These calculated values have been blurred a little, so none is exact.

The table lists the approximate r2SCAN+rVV10 with HSE06 band edges hole barrier for the TiAl3(101) (I4/mmm)/MgI2(0001) (P-3m1) interface (remark: this method failed a lab check: a barrier's change between two metals on one substrate) as about 2.9 eV.
Approximate r2SCAN with HSE06 band edges predicts the hole barrier for a TaN contact to CdSe(000-1) (remark: this method failed a lab check: a barrier's change between two contacts on one III–V crystal; this method failed a lab check: a barrier's change between two nitrides or other such compounds on Si or Ge) to be about 2.05 eV.
Checked the approximate r2SCAN with HSE06 band edges hole barrier for Gd5Si3 on Si(111), with segregated Bi (remark: this method failed its lab check; 4f levels left out) and got 0.54 eV.
With approximate r2SCAN with HSE06 band edges, the hole barrier for a Pt7Cu contact to GaAs(001) (remark: this method failed its lab check) is 0.38 eV.
The approximate r2SCAN+rVV10 with HSE06 band edges number for the hole barrier of the MoSi2(001) (I4/mmm)/AgTaF6(001) (P42/mcm) interface (remark: this method failed a lab check: a barrier's change between two metals on one substrate) is about 3.9 eV.
For the FePt(100) (P4/mmm)/Bi2O2Se(101) (I4/mmm) interface (remark: this method failed a lab check: a barrier's change between two metals on one substrate), we find the approximate r2SCAN+rVV10 with HSE06 band edges hole barrier to be 1.80 eV.
For a system consisting of the NdHg(100) (Pm-3m)/MoO3(100) (Pnma) interface (remark: this method failed a lab check: a barrier's change between two metals on one substrate; 4f levels left out), the approximate r2SCAN+rVV10 with HSE06 band edges hole barrier is 3.56 eV.
Note that the approximate r2SCAN+rVV10 with HSE06 band edges hole barrier for the TaN(100)–monolayer BiOCl interface (remark: the sheet didn't stay whole; this method failed a lab check: a barrier's change between two contacts, against spectra) is about 3.81 eV.
